| compound | method | remark | separation work [J m-2] |
|---|---|---|---|
| Sr(001) on La2SiO5(100) (X1 oxyorthosilicate structure) | ML-r2SCAN+rVV10 | this method failed a lab check | 0.89 |
| CuZn(110) on SrMoO4(112) (scheelite structure) | ML-r2SCAN+rVV10 | this method failed a lab check | 0.60 |
| Mo(110)–SnO$_{2}$(110) interface | ML-r2SCAN+rVV10 | this method failed a lab check | 2.62 |
| W(110) on ZrO2(001) (baddeleyite structure) | ML-r2SCAN+rVV10 | this method failed a lab check | 2.19 |
| Au(111)–Nb-ended Nb$_{2}$AlC(0001) interface | ML-r2SCAN+rVV10 | this method failed a lab check | 4.22 |
| Co(0001)–SnO$_{2}$(100) interface | ML-r2SCAN+rVV10 | this method failed a lab check | 1.95 |
| Al(111) on OsO2(110) (rutile structure) | ML-r2SCAN+rVV10 | this method failed a lab check | 3.28 |
| Pb(111)–RuO$_{2}$(101) interface | ML-r2SCAN+rVV10 | this method failed a lab check | 1.19 |
| Rh(111)–TiN(110) interface | ML-r2SCAN+rVV10 | this method failed a lab check | 4.02 |
| Ca(111) on BaF2(110) (fluorite structure) | ML-r2SCAN+rVV10 | this method failed a lab check | 0.60 |
| Ir(001)–SrVO$_{3}$(110) interface | ML-r2SCAN+rVV10 | this method failed a lab check | 1.80 |
| Tl(0001)–HfC(001) interface | ML-r2SCAN+rVV10 | this method failed a lab check | 1.13 |